Neural-network predictions for materials that may not exist (not first-principles results)

Formula & Space group & Functional & Maximum plasma energy ħω_p [eV] \\
\hline
BeSeZr & I4122 & ML-DFT-r2SCAN & 2.26 \\